Machine-learning estimates, not calculations

* Ti₃O (0001)/Sm₂O₂S (0001) stack: ML-estimated r2SCAN+rVV10 (remark: this method failed a lab check: work of separation) separation work 2.9 J m-2
* C2/m NbAs2(001) on Pm-3m KZnF3(110): ML-estimated r2SCAN+rVV10 (remark: this method failed a lab check: work of separation) separation work 1.1 J m-2